ordered Ba$_{1.5}$Sr$_{3.5}$In$_{2}$ (C2/m, no. 12)
functional: ML-r2SCAN
λ × ρ$_{0}$: 73 ×10⁻¹⁶ Ω m²

B$_{5}$MgOsRh$_{3}$Tc (P4/m, no. 83)
functional: ML-r2SCAN
λ × ρ$_{0}$: 17.6 ×10⁻¹⁶ Ω m²

Nb3W2Se10 (P-1)
functional: ML-r2SCAN+rVV10
λ × ρ$_{0}$: 75 ×10⁻¹⁶ Ω m²

PtCu2Au (Pmmm)
functional: ML-r2SCAN
λ × ρ$_{0}$: 10.3 ×10⁻¹⁶ Ω m²